# Learned estimates of DFT results for real and hypothetical materials (not first-principles results)

1. Ta2O5(100)/Bi12GeO20(110) heterointerface: ML-r²SCAN+rVV10 with HSE06 band edges valence band discontinuity ΔEv (positive if higher in the film) -1.03 eV
2. InP(110)/AgAlSe2(103) heterointerface: ML-r²SCAN+rVV10 with HSE06 band edges valence band discontinuity ΔEv (positive if higher in the film) 0.46 eV
3. Pnma LaCrO3(100) on Pmc21 AlInN2(100) [wurtzite (11-20)]: ML-r²SCAN+rVV10 with HSE06 band edges valence band discontinuity ΔEv (positive if higher in the film) -0.81 eV
4. Fm-3m NaBr(100) on P-3m1 Mg3Sb2(0001): ML-r²SCAN+rVV10 with HSE06 band edges valence band discontinuity ΔEv (positive if higher in the film) -4.03 eV
5. Ia-3 Gd2O3(110) on Fm-3m CrN(100): ML-r²SCAN+rVV10 with HSE06 band edges (remark: 4f levels left out) valence band discontinuity ΔEv (positive if higher in the film) -2.42 eV
6. I4/mmm Sr2ZnN2(110) on R-3m RbLuO2(10-14): ML-r²SCAN+rVV10 with HSE06 band edges valence band discontinuity ΔEv (positive if higher in the film) 1.74 eV
7. cubic CdS(110)/KMgF3(100) heterointerface: ML-r²SCAN+rVV10 with HSE06 band edges valence band discontinuity ΔEv (positive if higher in the film) 3.61 eV
8. trigonal La2O3(0001)/tetragonal HfO2(100) heterointerface, lattice match 2: ML-r²SCAN+rVV10 with HSE06 band edges valence band discontinuity ΔEv (positive if higher in the film) 0.37 eV
9. PbSe(110)/Ca2SnO4(101) heterointerface: ML-r²SCAN+rVV10 with HSE06 band edges valence band discontinuity ΔEv (positive if higher in the film) 2.70 eV
10. NaF(100)/LiC(011) heterointerface: ML-r²SCAN+rVV10 with HSE06 band edges valence band discontinuity ΔEv (positive if higher in the film) -2.80 eV
11. MgGeAs2(100)/WSe2(0001) heterointerface: ML-r²SCAN+rVV10 with HSE06 band edges valence band discontinuity ΔEv (positive if higher in the film) 0.29 eV
12. K2PdCl6(100)/BeTe(110) heterointerface, lattice match 3: ML-r²SCAN+rVV10 with HSE06 band edges valence band discontinuity ΔEv (positive if higher in the film) -1.88 eV
13. P4/nmm BiOBr(001) on Pm-3m BaSnO3(100), fit 2: ML-r²SCAN+rVV10 with HSE06 band edges valence band discontinuity ΔEv (positive if higher in the film) -1.64 eV
14. F-43m BAs(110) on P42/nmc ZrO2(100), fit 2: ML-r²SCAN+rVV10 with HSE06 band edges valence band discontinuity ΔEv (positive if higher in the film) 3.84 eV
15. BaTiF6(11-20)/SrCuAs(10-10) heterointerface: ML-r²SCAN+rVV10 with HSE06 band edges valence band discontinuity ΔEv (positive if higher in the film) -6.29 eV
16. F-43m ZnS(110) on P63/mmc MoTe2(0001): ML-r²SCAN+rVV10 with HSE06 band edges valence band discontinuity ΔEv (positive if higher in the film) -1.56 eV